1. HfCe$_{3}$O$_{8}$ [P1]: ML-GW (G₀W₀@r2SCAN) predicted energy gap 3.60 eV
2. CaSiTe$_{3}$ [P-1]: ML-HSE06 hybrid DFT predicted energy gap 1.69 eV
3. Ca$_{4}$I$_{3}$F [Pm]: ML-HSE06 hybrid DFT predicted energy gap 0.42 eV
4. Zr$_{2}$CoAgRu$_{2}$S$_{4}$ [P-1]: ML-HSE06 hybrid DFT predicted energy gap 0.15 eV
5. Ba$_{2}$Pt$_{7}$Cu [P-4m2]: ML-HSE06 hybrid DFT predicted energy gap 0.00 eV
6. Sr$_{2}$MnF$_{6}$ [P4$_{2}$/mnm]: ML-HSE06 hybrid DFT predicted energy gap 4.94 eV
7. Y$_{4}$Ta$_{4}$AlSb$_{7}$Rh$_{8}$ [P3]: ML-HSE06 hybrid DFT predicted energy gap 1.05 eV
8. KTb4Ce2Hf4S16 [P1]: ML-HSE06 hybrid DFT (remark: 4f levels left out) predicted energy gap 0.20 eV
9. AgHg$_{2}$InS$_{4}$ [P2$_{1}$]: ML-HSE06 hybrid DFT predicted energy gap 1.10 eV
10. Mg$_{32}$TeSe$_{25}$S$_{6}$ [P-6m2]: ML-HSE06 hybrid DFT predicted energy gap 2.83 eV
11. BeTaBO$_{5}$ [P4/nmm]: ML-HSE06 hybrid DFT predicted energy gap 4.84 eV
12. SrNb$_{2}$O$_{3}$(PO$_{4}$)$_{2}$ [Pca2$_{1}$]: ML-HSE06 hybrid DFT predicted energy gap 4.34 eV